Task: estimate the ML-r2SCAN+rVV10 with HSE06 band edges result for a film of RuO2(110) on cubic BN(110) (remark: this method failed a lab check).
Answer: Schottky barrier Φ_n 4.29 eV

Task: estimate the ML-DD-RSH-CAM result for Ag_P in Ag3P7Si (P2_1/m) (remark: further charges may be stable).
Answer: charge-state transition level (1+/0) referenced to the VBM 0.16 eV

Q: What does ML-r2SCAN+rVV10 give for bilayer Sr2CoO2Br2 (remark: this method failed a lab check)?
A: The work of separation is 0.334 J m⁻².

Task: estimate the ML-r2SCAN+rVV10 result for silver gallate (AgGaO2) (P6_3/mmc).
Answer: electron effective mass 0.37 mₑ